Surrogate-model predictions

Pd (111) in contact with N-ended Ta2N (−12−11) by ML-predicted r2SCAN+rVV10 (remark: this method has passed no lab check, and failed one on pairs that react) => work of separation (WoS) 3.92 J m-2
Ag (001) in contact with Sr-ended SrZrO3 (010) by ML-predicted r2SCAN+rVV10 (remark: this method failed a lab check: a work of adhesion's change between two substrates) => work of separation (WoS) 0.8 J m-2
TiW (100) (Fd-3m) [bcc (100)] deposited on LaMg2 (110) (Fd-3m) by ML-predicted r2SCAN+rVV10 => work of interfacial separation 2.34 J m-2
PtCoO2 (01-12) (R-3m) deposited on ZnF2 (100) (P4_2/mnm) by ML-predicted r2SCAN+rVV10 (remark: this method failed a lab check: work of separation) => work of interfacial separation 0.94 J m-2
V (110) in contact with ZnTiO3 (0001) by ML-predicted r2SCAN+rVV10 (remark: this method failed a lab check: a work of adhesion's change between two substrates) => work of separation (WoS) 2.13 J m-2
P63/mmc TaS2(0001) on Fm-3m K2PtCl6(111) by ML-predicted r2SCAN+rVV10 (remark: this method failed a lab check: work of separation) => work of interfacial separation 0.29 J m-2
R-3m Y2C(0001) on Pnma Ni2Ge(100) by ML-predicted r2SCAN+rVV10 => work of interfacial separation 2.99 J m-2
ZrTe3 (001) (P2_1/m) deposited on VIr3 (100) (Pm-3m) by ML-predicted r2SCAN+rVV10 => work of interfacial separation 2.32 J m-2
Ru4Si3 (001) (Pnma) deposited on BaO (100) (Fm-3m) by ML-predicted r2SCAN+rVV10 (remark: this method failed a lab check: work of separation) => work of interfacial separation 1.71 J m-2
P42/nmc ZrO2(001) on R-3 ZnPdF6(0001) by ML-predicted r2SCAN+rVV10 => work of interfacial separation 0.51 J m-2
Pm-3m LaSn3(100) on Pm-3m ZrIr3(100) by ML-predicted r2SCAN+rVV10 => work of interfacial separation 3.89 J m-2
Rb2HgO2 (001) (I4/mmm) deposited on SrS (100) (Fm-3m) by ML-predicted r2SCAN+rVV10 => work of interfacial separation 0.68 J m-2